Task: estimate the ML-r2SCAN+rVV10 with HSE06 band edges result for a Hg-on-Te antisite defect in ordered Hg0.75Mg0.25Te (space group P-43m, No. 215) (remark: further charges may be stable).
Answer: transition level above valence band (0/-1) 0.86 eV

Q: What does ML-r²SCAN give for Nb13Ag9Pd3Ru2Au2 (space group P-42m)?
A: The estimated band gap is 0.00 eV.

Task: estimate the ML-r2SCAN, quasi-harmonic to first order result for K2EuWO4(NbO4) (space group Ibca, No. 73).
Answer: mean linear thermal expansion at 300 K by r2SCAN 10.0 10⁻⁶/K

Q: What does an ML model of a learned potential give for glassy Al2O3–SrO–SiO2 (60 mol% Al2O3, 35.2 mol% SrO, 4.8 mol% SiO2)?
A: The density is 3.25 g/cm³.

Task: estimate the ML-r²SCAN result for Mg2Au/Ga2AsSb(001).
Answer: interface energy 0.44 J/m²

Q: What does an ML model of a dielectric-dependent hybrid + SOC give for the NaNbO3/LaGaO3 heterojunction on a (001) KTaO3 substrate (remark: this method failed a lab check)?
A: The hole barrier from the first layer into the second is 0.14 eV.

Task: estimate the ML-r²SCAN result for a (112) slab of Ag3Au12Zn (space group P4/mmm, No. 123).
Answer: surface energy 0.91 J/m²

Task: estimate the ML-r²SCAN result for amorphous Zr57La26Bi17 oxide (remark: a learned potential made the glass).
Answer: static dielectric constant 25.0

Task: estimate the ML-r2SCAN+rVV10 with HSE06 band edges result for monolayer PdS2 on CoSi2(110) (remark: this method failed a lab check).
Answer: electron barrier 0.82 eV

Q: What does ML-r²SCAN give for Hf5Ge3/ZnTe(001)?
A: The interface energy is 0.59 J/m².

Q: What does ML-r²SCAN give for Tl2Mg3Se6 (space group Pbam, No. 55)?
A: The mean electron effective mass is 0.241 electron masses.

Q: What does ML-r2SCAN+rVV10 with HSE06 band edges give for P21/c SrNb2O6(010) on Pc Ag2ZnSiO4(010)?
A: The valence offset (film less substrate) is -0.91 eV.